Properties predicted by machine learning (not first-principles results):

With ML-r2SCAN, we obtain for Fe3W on a-HfO2 (remark: a learned potential made the glass; this method failed a lab check) an effective work function of 4.10 eV.